{"formula": "amorphous Ti0.86Sc0.14O1.93", "xc": "ML-r2SCAN+rVV10", "remark": "a learned potential made the glass", "density [g/cm³]": 3.93}